{"formula": "NiMn2(PO4)3", "sg": "C2", "xc": "ML-r²SCAN+U and HSE06", "electronic dielectric constant": 3.8}
{"formula": "monoclinic Ta4CrO12", "sg": "No. 15", "xc": "ML-HSE", "electronic dielectric constant": 5.4}
{"formula": "tetragonal AlAgSiS4", "sg": "No. 82", "xc": "ML-r²SCAN", "electronic dielectric permittivity εel (r2SCAN meta-GGA)": 5.0}
{"formula": "monoclinic RhY2CaO6", "sg": "No. 14", "xc": "ML-PBEsol+U", "electronic dielectric constant": 6.6}